Estimates, from a fitted model

Columns: ML-estimated low-frequency dielectric constant; ML-estimated band-gap energy [electronvolts]
In2SiTe3S2 = 13 1.7
B$_{0.92}$O$_{0.08}$ (space group R$\bar{3}$m) = 9 2.6
As2Mg2Sr (space group P-3m1) = 13 1.7
TiTaPrSe$_{6}$ (space group Pnma) = 38 0.32
BaHf(GeO3)3 = 9 5.2
AgHoMoO$_{8}$W = 14 3.0
GdSbPb$_{2}$O$_{6}$ = 59 2.8
Sr$_{1.97}$Ba$_{0.03}$TiO$_{4}$ = 46 3.5
In$_{6}$Zn$_{4}$O$_{13}$ = 10 3.0
TiMgK$_{2}$O$_{4}$ = 8 4.9
Ba$_{3}$MnO$_{9}$Re$_{2}$ = 23 0.55
Gd3CaReO9 = 21 2.2
MnCaF$_{6}$ = 5.4 3.3
NdSb3O9 (space group P21/c) = 14 3.5
Li4SbPdO6 = 12 2.2
Ca$_{3}$Mg$_{0.8}$Sr$_{0.2}$O$_{4}$ = 13 6.4
Ag2MoS4 = 7.6 1.8
Al0.7Ga0.3P = 10 2.4
BeAlCO4(OH) = 5.9 7.5
Ca$_{0.67}$Sr$_{0.33}$MnO$_{3}$ = 36 1.5
manganese(I) chloride = 8 3.0
BaTiGe$_{3}$S$_{9}$ = 14 2.3
MnMgNd$_{2}$O$_{6}$ = 20 2.4
DyZrTaS6 = 30 1.2